Estimated by a model fitted to DFT

{"compound": "ZrW2(110) [Fd-3m]/TaAs(103) [I4_1md]", "method": "ML-estimated r2SCAN+rVV10", "work of separation [J/m²]": 3.6}
{"compound": "Pd(001) on a matlockite-structured BiOCl(001) substrate", "method": "ML-estimated r2SCAN+rVV10", "remark": "this method failed a lab check: a work of adhesion's change between two substrates", "work of separation [J/m²]": 0.7}
{"compound": "SrPd2(100) [Fd-3m]/MoO2(001) [P4_2/mnm]", "method": "ML-estimated r2SCAN+rVV10", "work of separation [J/m²]": 1.9}
{"compound": "CoF2(101) [P4_2/mnm]/NaBiO3(0001) [R-3]", "method": "ML-estimated r2SCAN+rVV10", "work of separation [J/m²]": 0.5}
{"compound": "HfTe2(0001) [P-3m1]/Cs2TeBr6(111) [Fm-3m]", "method": "ML-estimated r2SCAN+rVV10", "remark": "this method failed a lab check: work of separation", "work of separation [J/m²]": 0.2}
{"compound": "ScS(100) [Fm-3m]/GaP(100) [F-43m]", "method": "ML-estimated r2SCAN+rVV10", "remark": "this method failed a lab check: work of separation", "work of separation [J/m²]": 1.3}
{"compound": "Tb(10-11) [P6_3/mmc]/Zr(10-10) [P6_3/mmc]", "method": "ML-estimated r2SCAN+rVV10", "work of separation [J/m²]": 2.6}
{"compound": "Fd-3m Bi2Ir2O7(111) on P63/m Si3N4(0001)", "method": "ML-estimated r2SCAN+rVV10", "remark": "this method failed a lab check: work of separation", "work of separation [J/m²]": 3.4}
{"compound": "ZrPtGe(001) [Pnma]/YSi(010) [Cmcm]", "method": "ML-estimated r2SCAN+rVV10", "work of separation [J/m²]": 3.2}
{"compound": "Be(0001) [P6_3/mmc]/AgScSe2(0001) [P-3m1]", "method": "ML-estimated r2SCAN+rVV10", "remark": "this method failed a lab check: work of separation", "work of separation [J/m²]": 1.3}
{"compound": "Ru(0001) on a Mo-terminated A15-structured Mo3Si(110) substrate", "method": "ML-estimated r2SCAN+rVV10", "remark": "this method has passed no lab check, and failed one on pairs that react", "work of separation [J/m²]": 5.2}
{"compound": "Ni(100) [Fm-3m]/Ta2Se3(10-1) [P2_1/m]", "method": "ML-estimated r2SCAN+rVV10", "work of separation [J/m²]": 1.8}